Task: estimate the ML-HSE06 + spin-orbit coupling result for In0.6875Al0.3125As/Al0.375Ga0.625Sb on GaSb(001) (remark: this method failed a lab check).
Answer: barrier height for holes going from In0.6875Al0.3125As to Al0.375Ga0.625Sb -0.50 eV

Task: estimate the ML-hybrid DFT (HSE06) result for Sr4CaTi2Al2O12 [P4/nmm, tetragonal].
Answer: estimated energy band gap 3.53 eV